formula & functional & remark & ΔE_f [eV/atom] \\
\hline
non-crystalline In45Te19S36 & ML-r2SCAN+rVV10 & a learned potential made the glass & -0.49 \\